{"formula": "NaF", "sg": "Fm-3m", "xc": "ML-r²SCAN", "bulk modulus [GPa]": 53}
{"formula": "Al2Zn7CoRhO13", "sg": "P21", "xc": "ML-r²SCAN", "bulk modulus [GPa]": 167}
{"formula": "In1 N16 Y7 Zr8", "sg": "No. 2", "xc": "ML-r²SCAN", "bulk modulus [GPa]": 208}
{"formula": "O28 Pb3 Ta6 V4", "sg": "No. 2", "xc": "ML-r²SCAN", "bulk modulus [GPa]": 79}
{"formula": "Ga1 Mg1 Se1", "sg": "No. 62", "xc": "ML-r2SCAN+rVV10", "bulk modulus [GPa]": 47.6}
{"formula": "As6 Cu2 Ni1 O24 V3", "sg": "No. 1", "xc": "ML-r2SCAN+U", "bulk modulus [GPa]": 102}
{"formula": "Fe4 Pd2 Sn1 Ti1", "sg": "No. 1", "xc": "ML-r²SCAN", "bulk modulus [GPa]": 148}
{"formula": "In2 Se5 Sn2", "sg": "No. 61", "xc": "ML-r²SCAN", "bulk modulus [GPa]": 20.2}
{"formula": "Cu3 Pd12 Zn1", "sg": "No. 123", "xc": "ML-r²SCAN", "bulk modulus [GPa]": 179}
{"formula": "C6 Mo1 Nb5", "sg": "No. 51", "xc": "ML-PBEsol", "bulk modulus [GPa]": 330}
{"formula": "Sr3H2Ti2O6", "sg": "Pmn21", "xc": "ML-r2SCAN+rVV10", "bulk modulus [GPa]": 111}
{"formula": "Co6 Ti7", "sg": "No. 166", "xc": "ML-r²SCAN", "bulk modulus [GPa]": 161}
{"formula": "RbNaBaSrIr6Ge6", "sg": "P4mm", "xc": "ML-r²SCAN", "bulk modulus [GPa]": 48.8}
{"formula": "Ga4 Hf1 Ru5", "sg": "No. 31", "xc": "ML-r²SCAN", "bulk modulus [GPa]": 219}
{"formula": "Ge1 In2 Ti6", "sg": "No. 189", "xc": "ML-r²SCAN", "bulk modulus [GPa]": 111}
{"formula": "La2RhZn", "sg": "P21/m", "xc": "ML-r²SCAN", "bulk modulus [GPa]": 56}
{"formula": "BaTe4Pb3O16", "sg": "P-1", "xc": "ML-r²SCAN", "bulk modulus [GPa]": 62}
{"formula": "Al6 Ca5", "sg": "No. 187", "xc": "ML-r²SCAN", "bulk modulus [GPa]": 42.0}
{"formula": "Be6 Mn1", "sg": "No. 148", "xc": "ML-LDA", "bulk modulus [GPa]": 142}
{"formula": "Al4 Zn1", "sg": "No. 87", "xc": "ML-r²SCAN", "bulk modulus [GPa]": 92}
{"formula": "Na4 Se5 U1", "sg": "No. 87", "xc": "ML-r²SCAN", "bulk modulus [GPa]": 29.9}
{"formula": "Ba1 O4 Tl1 V1", "sg": "No. 62", "xc": "ML-r²SCAN", "bulk modulus [GPa]": 53}
{"formula": "Ca4Sn3Ge", "sg": "Pmm2", "xc": "ML-r²SCAN", "bulk modulus [GPa]": 42.5}
{"formula": "Bi1 Cs1 Li2", "sg": "No. 166", "xc": "ML-r2SCAN+rVV10", "bulk modulus [GPa]": 14.9}